ML-r2SCAN predicts that amorphous B$_5$Fe$_{81}$P$_{14}$ (remark: a learned potential made the glass; the modulus is about 15% above a fully relaxed glass's) has a Young's modulus E of 149 GPa.
ML-r2SCAN+rVV10 predicts that Ca$_2$TiBi$_5$ in I4mm, No. 107 has a bare plasma frequency ω$_{pl}$ of 4.45 eV.
ML-r2SCAN+rVV10 with HSE06 band edges predicts that the single-layer Sb$_2$Te$_3$/Pt$_3$Sn (111) interface (remark: this method failed a lab check) has a φ$_{Bn}$ of -0.02 eV.
ML-r2SCAN predicts that a Ti$_3$Cd gate electrode on HfO$_2$, with 4.5 O/nm² at the interface (remark: a learned potential made the glass) has an unrelaxed work of adhesion of 3.53 J/m^2.